# Neural-network predictions for possibly hypothetical materials (not simulated directly)

When I4/mmm In (110) on Fdd2 Au₂O₃ (100) is calculated with ML-r2SCAN+rVV10 with HSE06 band edges (remark: this method failed a lab check), the electron barrier is 0.9 eV.
We ran ML-r2SCAN+rVV10 with HSE06 band edges on Fm3̄m Pd (110) on Pm3̄m BaZrO₃ (100), coincidence cell 2 (remark: this method failed a lab check) and found that its electron barrier is 2.1 eV.